Estimates, from a fitted model

The ML-estimated melting point of TeBr4 (tellurium tetrabromide) is roughly 490 K.
The ML-estimated melting point of HfPt2 is roughly 2100 K.
The ML-estimated melting point of SnSeO4 is roughly 1400 K.
The ML-estimated melting point of F5Y is roughly 580 K.
The ML-estimated melting point of PtLa4Sb2Se10 is roughly 1300 K.
The ML-estimated melting point of Sn9Ni8Tb26 is roughly 1100 K.